1. Co(0001)/V-ended V3Si(111) stack: ML-r²SCAN+rVV10 (remark: this method failed a lab check) wetting angle 49 deg